Machine-learning estimates, not calculations

At the ML-HSE06 level, Sb on Si's site next to interstitial Fe in diamond cubic Si (Fd-3m) shows a binding energy Eb (positive means attraction) for Fermi level at the valence band maximum of -0.4 eV. According to ML-estimated HSE06, a pair made of a missing aluminum atom and lithium in an interstitial position in α-aluminum oxide has a binding energy Eb (positive means attraction) for (V_Al–Li_i)⁻ from V_Al²⁻ + Li_i⁺ of 2.62 eV. According to surrogate HSE06, Ge on Si's site next to interstitial H in 4H-SiC (P63mc) has a binding energy Eb (positive means attraction) for Fermi level at the conduction band minimum of -0.02 eV. According to ML-predicted HSE06, a pair made of chlorine in an interstitial position and hydrogen in an interstitial position in wurtzite aluminum nitride (P63mc) has a binding energy Eb (positive means attraction) for neutral pair from neutral constituents of 2.55 eV. At the surrogate HSE06 level, a pair made of an arsenic-on-silicon substitution and potassium in an interstitial position in α-quartz silica (P3221) shows a binding energy Eb (positive means attraction) for (As_Si–K_i)²⁺ from As_Si⁺ + K_i⁺ of -1.13 eV. At the ML-estimated HSE06 level, a pair made of a germanium-on-hafnium substitution and a strontium-on-zirconium substitution in HZO (Pc) (ordered alloy) shows a binding energy Eb (positive means attraction) for neutral pair from neutral constituents of 1.05 eV. According to ML-HSE06, a pair made of a chlorine-on-nitrogen substitution and a missing gallium atom in wurtzite gallium nitride (P63mc) has a binding energy Eb (positive means attraction) for neutral pair from neutral constituents of 6.89 eV. According to estimated HSE06, a pair made of a nitrogen-on-silicon substitution and a selenium-on-silicon substitution in zinc-blende SiGe (ordered alloy) has a binding energy Eb (positive means attraction) for Fermi level at the valence band maximum of -0.01 eV. At the ML-predicted HSE06 level, a pair made of a scandium-on-tin substitution and nitrogen in an interstitial position in rutile tin dioxide (P42/mnm) shows a binding energy Eb (positive means attraction) for (Sc_Sn–N_i)⁺ from Sc_Sn⁻ + N_i²⁺ of 1.62 eV. At the ML-estimated HSE06 level, a pair made of nitrogen in an interstitial position and oxygen in an interstitial position in cubic zinc telluride shows a binding energy Eb (positive means attraction) for Fermi level in the middle of the gap of 0.4 eV. At the ML-predicted HSE06 level, C on O's site next to interstitial K in rutile TiO2 (P42/mnm) shows a binding energy Eb (positive means attraction) for Fermi level in the middle of the gap of -0.08 eV. According to ML-estimated HSE06, a pair made of a lithium-on-zinc substitution and a sodium-on-indium substitution in IGZO (P2/m) (ordered alloy) has a binding energy Eb (positive means attraction) for (Li_Zn–Na_In)⁰ from Li_Zn⁰ + Na_In⁰ of 0.59 eV.